GdPb15K8Cs8Br48 (P1) by ML-r2SCAN+rVV10 -> estimated VBM–CBM gap 1.5 eV
Ti4AuGaN2 (titanium gold gallium nitride) (P-6m2), (10-10) facet by ML-r²SCAN -> vacuum work function 3.8 eV
In0.5625Al0.4375As/Al0.1875Ga0.8125Sb heterojunction, strained to GaSb (110) by ML-HSE06 + SOC (remark: this method failed a lab check) -> CBM of Al0.1875Ga0.8125Sb relative to In0.5625Al0.4375As 0.7 eV
β-AlIn0.25Ga0.75O3/β-Al0.5In0.5GaO3 heterojunction, strained to β-Sc2O3 (010) by an ML model of a dielectric-dependent hybrid + SOC (remark: this method failed a lab check) -> CBM of β-Al0.5In0.5GaO3 relative to β-AlIn0.25Ga0.75O3 -0.7 eV
strontium diphosphate (Sr2P2O7) (P31c) by ML-r²SCAN -> ε∞ 2.5
Mo3Cu/a-ZrO2 interface by ML-r²SCAN (remark: a learned potential made the glass; this method failed a lab check) -> metal gate effective work function 4.0 eV
V6SnMg (Pm-3) by ML-r²SCAN -> shear elastic modulus 58 GPa
Tl3Sc2CrSe6 (thallium scandium chromium selenide) (C2/m) by ML-r2SCAN+rVV10 and HSE06 -> ε∞ 10
AsTeAt (P3m1), neutral point defect Vac(Te), in the tellurium-rich limit by ML-r²SCAN -> formation energy 1.5 eV
TiV6O17 (titanium vanadium oxide) (C2) by ML-HSE -> formation energy from the elements -2.4 eV/atom
CaIn2Ge7N12 (P21/c) by ML-r²SCAN -> CBM effective mass 0.24 m_0
Cs16Y7Bi8GaBr48 (R-3) by ML-HSEsol -> estimated VBM–CBM gap 1.7 eV
Ca3Ti5O12 (calcium titanium oxide) (C2/c) by ML-r2SCAN+U -> CBM effective mass 6 m_0
Ga2O3–TiO2 glass (34.2 mol% Ga2O3, 65.8 mol% TiO2) by ML-r²SCAN (remark: a learned potential made the glass) -> static k value 18
Sr2Sn3O8 (strontium tin oxide) (P63mc) by ML-r²SCAN -> CBM effective mass 0.4 m_0
SrSn0.75Ge0.25O3/SrSnO3 on KTaO3(001) by an ML model of a dielectric-dependent hybrid + SOC (remark: this method failed a lab check) -> CBM of SrSnO3 relative to SrSn0.75Ge0.25O3 0.3 eV
La5Os2O12 (C2/m) by ML-r²SCAN -> estimated VBM–CBM gap 0.6 eV
Ca4Ga3Al5O16 (R32) by ML-HSE (remark: without LO-TO splitting) -> highest optical phonon frequency at Γ 918 1/cm
Y5HfN5 (yttrium hafnium nitride) (C2/m) by ML-r²SCAN -> formation energy from the elements -1.8 eV/atom
In0.3125Ga0.6875As/Al0.8125Ga0.1875As heterojunction, strained to AlAs0.8125P0.1875 (110) by ML-HSE06 + SOC (remark: this method failed a lab check) -> VBM of In0.3125Ga0.6875As relative to Al0.8125Ga0.1875As 0.6 eV
TlSn2P3O12 (R-3c) by ML-HSE -> estimated VBM–CBM gap 5.1 eV
rhombohedral Ca2Pt3O8(0001) with an orthorhombic copper diselenide (010) overlayer by ML-r2SCAN+rVV10 with HSE06 band edges (remark: this method failed a lab check) -> n-type SBH 1.9 eV
GeS2 (I-4), P on S's site by an ML model of the study of a defect (r2SCAN+rVV10, against HSE06's band edges, with one trapped carrier's self-interaction removed) (remark: further charges may be stable) -> defect formation energy at mid-gap under the most favorable growth conditions 1.2 eV
InAs0.875Sb0.125/ZnSe on InP(001) by ML-HSE06 + SOC (remark: this method failed a lab check) -> VBM of InAs0.875Sb0.125 relative to ZnSe 1.1 eV